Estimates from a network trained on simulations for materials that may not exist (not calculations)

Calculations on orthorhombic Bi4ZnBe [#19] with ML-r²SCANh yield a total (electronic + ionic) dielectric constant of 25.0.
With ML-HSE, we obtain for rhombohedral ZrMgGa2O6 [#146] a total (electronic + ionic) dielectric constant of 17.1.
Calculations on triclinic ReH12C4O [#2] with ML-r²SCAN and r²SCAN+rVV10 yield a total (electronic + ionic) dielectric constant of 3.84.
With ML-r²SCAN, we obtain for Si2O3F2 [R-3m] a total (electronic + ionic) dielectric constant of 3.88.
Calculations on monoclinic TlSbSe2 [#12] with ML-r²SCAN yield a total (electronic + ionic) dielectric constant of 84.
With ML-r²SCAN and r²SCAN+rVV10, we obtain for orthorhombic Cu3ZrLu3CaO9 [#59] a total (electronic + ionic) dielectric constant of 13.0.
With ML-r²SCANh, we obtain for tetragonal MgYAsO [#129] a total (electronic + ionic) dielectric constant of 19.8.
Calculations on Sr2RhTaO6 [P42/ncm] with ML-r²SCAN yield a total (electronic + ionic) dielectric constant of 20.3.
With ML-r²SCANh, we obtain for monoclinic Sr2Ge3O8 [#12] a total (electronic + ionic) dielectric constant of 11.0.
With ML-r²SCAN, we obtain for monoclinic Li4O3 [#6] a total (electronic + ionic) dielectric constant of 9.6.
With ML-HSE, we obtain for orthorhombic CaAl2O4 (monocalcium aluminate) [#63] a total (electronic + ionic) dielectric constant of 15.5.
Calculations on monoclinic LaRbCs2F6 [#14] with ML-r²SCAN+U, with HSE06's ε∞ yield a total (electronic + ionic) dielectric constant of 9.0.